Estimated by a model fitted to DFT

[ML-r²SCAN+rVV10] film of Pnma Nb2C(100) on P6/mmm YSi2(10-11): work of separation = 2.8 J/m²
[ML-r²SCAN+rVV10] film of P63/mmc V2AlC(0001) on P-6m2 ZrTe(10-10): work of separation = 2.3 J/m²
[ML-r²SCAN+rVV10] film of P63/mmc Ti2GaC(0001) on Im-3m V(110): work of separation = 4.7 J/m²
[ML-r²SCAN+rVV10] Os(0001) coating on fluorite-type BaF2(110) (remark: this method failed a lab check: a work of adhesion's change between two substrates): work of separation = 0.5 J/m²
[ML-r²SCAN+rVV10] film of Pnma TcP3(100) on P-3m1 Tm2O2S(0001): work of separation = 1.2 J/m²
[ML-r²SCAN+rVV10] film of Fm-3m Ca(111) on Cmcm BaCu4S3(010) (remark: this method failed a lab check: work of separation): work of separation = 1.8 J/m²
[ML-r²SCAN+rVV10] film of R3m Sb2TeSe2(0001) on Fm-3m MgO(100): work of separation = 0.3 J/m²
[ML-r²SCAN+rVV10] F-43m BP(110) on Fm-3m Li3Sb(110): work of separation = 1.1 J/m²
[ML-r²SCAN+rVV10] film of P4/mbm Mo3B2(110) on I41/amd Sn(101): work of separation = 3.2 J/m²
[ML-r²SCAN+rVV10] film of Pm-3m LaPb3(111) on P-6m2 MoP(0001): work of separation = 2.8 J/m²
[ML-r²SCAN+rVV10] P-3m1 Pr2O2S(01-11) on P63mc AlN(10-10): work of separation = 1.4 J/m²
[ML-r²SCAN+rVV10] film of Pnma TiB(001) on R3m KNO3(11-20) (remark: this method failed a lab check: work of separation): work of separation = 4.1 J/m²
[ML-r²SCAN+rVV10] film of P-3m1 CaZn2P2(0001) on F-43m AlP(111)A: work of separation = 1.4 J/m²
[ML-r²SCAN+rVV10] Pm-3m NiAl(110) on Pnma LaScO3(001) (remark: this method failed a lab check: work of separation): work of separation = 1.6 J/m²
[ML-r²SCAN+rVV10] film of P43212 Y2Ge2O7(001) on I41/a HfGeO4(001): work of separation = 1.3 J/m²
[ML-r²SCAN+rVV10] Pm-3m HfIr3(100) on Pm-3m HoTl(110): work of separation = 4.1 J/m²
[ML-r²SCAN+rVV10] Pm-3n Nb3Ge(110) on R-3m KBiS2(10-14) (remark: this method failed a lab check: work of separation): work of separation = 2.6 J/m²
[ML-r²SCAN+rVV10] film of P6/mmm NbAu2(10-10) on P63/mmc Nb2AlC(0001): work of separation = 5.1 J/m²
[ML-r²SCAN+rVV10] film of Pm-3m PrCd(111) on P63/mmc Ta2AlC(0001): work of separation = 3.1 J/m²
[ML-r²SCAN+rVV10] film of Fd-3m YRh2(100) on P63/mmc La(0001): work of separation = 3.4 J/m²
[ML-r²SCAN+rVV10] film of Ia-3 Y2O3(110) on P42/mnm NiF2(100): work of separation = 0.9 J/m²
[ML-r²SCAN+rVV10] film of P63mc InN(11-20) on Pm-3m Mg3NF3(100): work of separation = 1.5 J/m²
[ML-r²SCAN+rVV10] Fm-3m ScSe(100) on P-6m2 WC(10-11): work of separation = 2.8 J/m²
[ML-r²SCAN+rVV10] film of I4/mcm Ta5Si3(110) on Pm-3m VTc(110): work of separation = 5 J/m²
[ML-r²SCAN+rVV10] P-4m2 InGaSb2(001) [zincblende (100)] on P-4m2 HgCdTe2(001) [zincblende (100)]: work of separation = 0.6 J/m²
[ML-r²SCAN+rVV10] Mg(0001) coating on B-terminated aluminium diboride-type ZrB2(0001) (remark: this method has passed no lab check, and failed one on pairs that react): work of separation = 4 J/m²
[ML-r²SCAN+rVV10] film of P42/nmc Nb4O5(101) on P63/mmc Co(10-10): work of separation = 2.5 J/m²
[ML-r²SCAN+rVV10] film of P-4m2 AlInAs2(001) [zincblende (100)] on Pnma LaYO3(100): work of separation = 1 J/m²
[ML-r²SCAN+rVV10] P-6m2 MoP(10-10) on Fm-3m KBr(110) (remark: this method failed a lab check: work of separation): work of separation = 0.4 J/m²
[ML-r²SCAN+rVV10] film of Pnma Ni3B(001) on P63mc ZnO(10-10) (remark: this method failed a lab check: work of separation): work of separation = 2.8 J/m²
[ML-r²SCAN+rVV10] Pm-3m ZrIr3(100) on Pm-3m MgAg(111): work of separation = 3.8 J/m²
[ML-r²SCAN+rVV10] film of Im-3m Ta(110) on Fd-3m YIr2(110): work of separation = 5 J/m²